Surrogate-model predictions for possibly hypothetical materials:

At the ML-HSE level, a fluorine-for-selenium substitution in AgMg2GaSe4 (I-42m) (remark: further charges may be stable) shows a (+/0) donor level above the valence band of 1.75 eV.

According to ML-r2SCAN+rVV10, tetragonal Ba2ZrO4 (001) deposited on tetragonal CaHCl (001) (remark: this method failed a lab check) has a work of interfacial separation of 0.25 J/m2.

According to ML-r²SCAN, a single sulfur impurity atom in Al has a heat of solution with respect to the pure elemental solute of 0.82 eV.

At the ML-r²SCAN level, BaAlSi (P3m1) shows a ħω_p of 3.52 eV.

At the ML-HSE06+SOC level, MgZnO (25% Mg)/CdZnO (25% Cd) on a (0001) In0.125Ga0.875N substrate (remark: this method failed a lab check) shows a valence band lineup (Mg0.25Zn0.75O measured from Cd0.25Zn0.75O) of -0.29 eV.

According to ML-r²SCAN, Nb5Si3B(11-22) surface (P63/mcm) has a workfunction of 4.19 eV.

According to ML-r²SCAN, amorphous 84.9SiO2-4.8Sc2O3-7.5MgO-2.7La2O3 (mol%) (remark: a learned potential made the glass) has an E_form of -3.01 eV per atom.

According to ML-r2SCAN+D3, amorphous As24Sb4Te34Se38 (at.%) (remark: a learned potential made the glass) has a predicted band gap Eg excluding band-tail states of 1.21 eV.

According to ML-r²SCAN, the (111) surface of Na2MnCl4 (Pbam) has an ionization energy of 5.84 eV.

According to an ML model of a dielectric-dependent hybrid+SOC, LaSc0.5In0.5O3/NaTa0.5Sb0.5O3 on LSAT(001) (remark: this method failed a lab check) has a conduction band lineup (NaTa0.5Sb0.5O3 measured from LaSc0.5In0.5O3) of -1.80 eV.

According to ML-r2SCAN+rVV10, the HfSiS/ML PtSe2 contact has a work per unit area to rigidly separate the interface of 0.30 J/m2.

At the ML-HSE06+SOC level, AlAsSb (12.5% Sb)/In0.25Al0.75As0.1875Sb0.8125 on a (110) GaAs substrate (remark: this method failed a lab check) shows a valence band lineup (AlAs0.875Sb0.125 measured from In0.25Al0.75As0.1875Sb0.8125) of -1.07 eV.

According to ML-r²SCAN, La2Ir3Si (P63/mmc) has a rigidity modulus of 51 GPa.

At the ML-r2SCAN with HSE06's shift level, amorphous (B2O3)0.241(Y2O3)0.219(WO3)0.292(HfO2)0.248 (remark: a learned potential made the glass; this method failed a lab check) shows a predicted optical band gap (Tauc) of 4.46 eV.

According to ML-r²SCAN, AlIn on top of a-Al2O3 (remark: a learned potential made the glass) has an unrelaxed Wad of 1.02 J/m2.

According to ML-r2SCAN, without spin-orbit coupling, averaged at 300 K, over all directions, CuMgInTe3 (P-4) has an average effective mass of holes of 0.71 m₀.

At the ML-r2SCAN+rVV10 level, bilayer CuI (remark: this method failed a lab check) shows an interlayer separation energy of 0.255 J/m2.

According to ML-r²SCAN, CsAc4Tc3Rh3Br18O2 (P312) has an electron effective mass m* of 8.7 m₀.

At the ML-r2SCAN+rVV10 with HSE06 band edges level, a magnesium-for-indium substitution in InGaAs2 (I-42d) (remark: further charges may be stable) shows an acceptor ionization energy (0/-) of 0.01 eV.

At the ML-r²SCAN level, HfRh8(101) surface (I4/mmm) shows a workfunction of 4.59 eV.

At the ML-r2SCAN+rVV10 with HSE06 band edges level, Immm Nb3B4(001) on P63/mmc MoTe2(0001) (remark: this method failed a lab check) shows a barrier height ΦBn of 0.35 eV.

At the ML-r2SCAN+rVV10 level, Sn2TeO (Pmc21) shows an electron effective mass m* of 0.30 m₀.

According to ML-r2SCANh, As2Te3 (Ia-3) has a static dielectric constant of 39.6.

At the ML-r2SCAN+rVV10 level, amorphous 88SiO2-7ZnO-5WO3 (mol%) (remark: a learned potential made the glass) shows an E-modulus of 62 GPa.